Output of a DFT surrogate for materials that may not exist (not calculations).

ML-r²SCAN+rVV10 predicts that La<sub>2</sub>O<sub>3</sub>-SiO<sub>2</sub>-Ta<sub>2</sub>O<sub>5</sub> glass (33.6 mol% La<sub>2</sub>O<sub>3</sub> and 6.3 mol% Ta<sub>2</sub>O<sub>5</sub>, balance SiO<sub>2</sub>) (remark: a learned potential made the glass) has a mean coordination of the cations of 5.79.
ML-DFT (r2SCAN) predicts that Ca<sub>2</sub>Ir<sub>4</sub>GeP<sub>3</sub> (P-4m2) has a P-wave velocity V<sub>P</sub> of 5.03 km s⁻¹.
ML-DFT (r2SCAN) predicts that CaTa2N4 (P2/m) has a P-wave velocity V<sub>P</sub> of 5.81 km s⁻¹.
ML-DFT (r2SCAN) predicts that Zr<sub>2</sub>Nb<sub>5</sub>Pb (P4/mmm) has a reflectance trough wavelength of 452 nm.
ML-r²SCAN shifted to the HSE06 gap predicts that YAuO2 (P-421m) has a RI at 589 nm of 2.35.
ML-DFT (r2SCAN) predicts that the (104) surface of Ca4Mg3Li (P4/mmm) has a mean in-plane tensile surface stress of 0.23 N/m.
ML-r²SCAN+rVV10 gives HgZn<sub>4</sub>Te<sub>5</sub> (P3m1) a predicted min. direct gap (incl. SOC) of 0.72 eV.
ML-r²SCAN, against HSE06's band edges gives silicon-site aluminum (AlSi) in Si<sub>3</sub>N<sub>4</sub> (silicon nitride) (P31c) a distance of the deepest charge transition level from the closer band edge of 0.96 eV.
ML-r²SCAN+SOC predicts that CsBP2S7 (C2) has a r²SCAN energy gap with spin-orbit interaction of 2.55 eV.
ML-r²SCAN+U predicts that VP<sub>2</sub>O<sub>7</sub> (P2<sub>1</sub>/c) has a max. atomic moment of 0.79 μ_B.
ML-r²SCAN shifted to the HSE06 gap gives Ca<sub>7</sub>Sc<sub>2</sub>O<sub>10</sub> (Cc) an α<sub>direct</sub> at λ = 589 nm of 0.0 per μm.
ML-DFT (r2SCAN) predicts that Pt5AlSb (P4/mmm) has a net magnetization of 0.000 Bohr magnetons per atom.
ML-DFT (r2SCAN) gives Ba<sub>2</sub>Zr<sub>2</sub>TiO<sub>8</sub> (Cm) (T/K = 300) a lattice heat diffusivity of 1.08 mm²/s.
ML-DFT (r2SCAN) predicts that Y<sub>2</sub>Ni<sub>3</sub>AgGe<sub>4</sub> (P-4m2) has a ρ × λ (best axis) of 11.1 ×10⁻¹⁶ Ω m².
ML-r²SCAN+rVV10 gives amorphous Ge25P11Te64 (remark: a learned potential made the glass) a mean nearest-neighbour bond distance of 2.635 Å.
ML-r²SCAN+rVV10 gives Rb2TeSe3 (P213) an atomisation energy per atom of 2.89 eV per atom.
ML-r²SCAN+U+rVV10 and HSE06 gives AgCoCl<sub>3</sub> (Cc) a maximum polar LO phonon wavenumber of 319 1/cm.
ML-DFT (r2SCAN) gives Y<sub>2</sub>(SeO<sub>4</sub>)<sub>3</sub> (yttrium selenate) (Pbcn) a predicted direct-gap volume deformation potential a<sub>V</sub> of -2.10 eV.
ML-r²SCAN+rVV10 shifted to the HSE06 gap gives SnH<sub>2</sub>Cl<sub>2</sub> (C2/m) a birefringence value (Δn) at λ = 589 nm of 0.133.
ML-DFT (r2SCAN) predicts that PtRh<sub>5</sub> (Cmmm) has a bulk-to-shear modulus ratio of 1.86.
ML-DFT (r2SCAN) gives Y<sub>4</sub>Zr<sub>2</sub>Co<sub>6</sub>C<sub>9</sub> (C2/m) an elastic stiffness constant C<sub>33</sub> of 297 GPa.
ML-DFT (r2SCAN) gives Na8HfO6 (R-3) a conduction-band effective mass parallel to the ab plane of 0.44 mₑ.
ML-DFT (r2SCAN) predicts that Fr<sub>6</sub>Th<sub>3</sub>I<sub>12</sub>Br<sub>4</sub>Cl<sub>2</sub> (C2/m) has an electronic band gap at the r2SCAN level without SOC of 3.24 eV.
ML-DFT (r2SCAN) predicts that CaAuPb (P6<sub>3</sub>/mmc) has a Poisson's ratio ν of 0.320.